Surrogate-model predictions

diamond cubic Si in Fd-3m, interstitial C next to interstitial Cu; ML-predicted DFT-HSE06; binding energy (positive if they attract) (C_i(0) + Cu_i(+1) → C_i–Cu_i(+1)) 0.81 eV
h-BN in P63/mmc, Ba on B's site next to P on N's site; ML-estimated DFT-HSE06; binding energy (positive if they attract) (Ba_B(-1) + P_N(0) → Ba_B–P_N(-1)) 0.56 eV
alpha-Al2O3 in R-3c, B on Al's site next to C on Al's site; ML-estimated DFT-HSE06; binding energy (positive if they attract) (B_Al(0) + C_Al(-1) → B_Al–C_Al(-1)) 1.56 eV
β-Ga2O3 in C2/m, Fe on Ga's site next to Mn on Ga's site; ML-DFT-HSE06; binding energy (positive if they attract) (between neutral defects) 0.09 eV
monoclinic HfO2 in P21/c, K on Hf's site next to S on O's site; estimated DFT-HSE06; binding energy (positive if they attract) (K_Hf(-3) + S_O(0) → K_Hf–S_O(-3)) 0.75 eV
β-Si3N4 in P63/m, #176, O–P complex (O_i–P_N); surrogate DFT-HSE06; binding energy (positive if they attract) (between neutral defects) 2.16 eV
wurtzite GaN, In–Cu complex (In_Ga–Cu_Ga); estimated DFT-HSE06; binding energy (positive if they attract) (Fermi level at the conduction band's bottom) -0.01 eV
cubic Y2O3 in Ia-3, #206, Mn–C complex (Mn_i–C_O); ML-estimated DFT-HSE06; binding energy (positive if they attract) (C_O(0) + Mn_i(+1) → C_O–Mn_i(+1)) 1.96 eV
monoclinic ordered Hf0.5Zr0.5O2 in Pc, #7, Na–Ta complex (Na_i–Ta_Hf), ordered alloy; ML-predicted DFT-HSE06; binding energy (positive if they attract) (Ta_Hf(-3) + Na_i(+1) → Ta_Hf–Na_i(-2)) 1.02 eV
antiferrodistortive SrTiO3, F–Ge complex (F_i–Ge_Ti); surrogate DFT-HSE06; binding energy (positive if they attract) (between neutral defects) -0.05 eV
zincblende BAs, Be–Sn complex (Be_i–Sn_B); ML-DFT-HSE06; binding energy (positive if they attract) (between neutral defects) 0.17 eV
wurtzite AlN in P63mc, Be on Al's site next to W on Al's site; estimated DFT-HSE06; binding energy (positive if they attract) (Be_Al(-1) + W_Al(+2) → Be_Al–W_Al(+1)) 1.15 eV
alpha-quartz SiO2 in P3221, Ba on Si's site next to Cu on Si's site; ML-estimated DFT-HSE06; binding energy (positive if they attract) (Fermi level at mid-gap) 0.33 eV
zincblende InP in F-43m, #216, Y–Cd complex (Y_In–Cd_In); estimated DFT-HSE06; binding energy (positive if they attract) (Fermi level at the valence band's top) 0.01 eV
monoclinic ZrO2 in P21/c, #14, N–Mo complex (N_i–Mo_Zr); surrogate DFT-HSE06; binding energy (positive if they attract) (Mo_Zr(0) + N_i(-2) → Mo_Zr–N_i(-2)) 0.34 eV
4H-SiC in P63mc, B on Si's site next to S on Si's site; ML-DFT-HSE06; binding energy (positive if they attract) (B_Si(-1) + S_Si(+2) → B_Si–S_Si(+1)) 1.12 eV
cubic C in Fd-3m, #227, Ti–O complex (Ti_C–O_C); ML-DFT-HSE06; binding energy (positive if they attract) (O_C(+1) + Ti_C(0) → O_C–Ti_C(+1)) 3.27 eV
2H-WS2 in P63/mmc, Se on S's site next to a vacancy of S; ML-estimated DFT-HSE06; binding energy (positive if they attract) (Se_S(0) + v_S(-1) → Se_S–v_S(-1)) 0.06 eV
diamond-cubic Ge in Fd-3m, interstitial Cl next to interstitial Li; ML-DFT-HSE06; binding energy (positive if they attract) (between neutral defects) 0.46 eV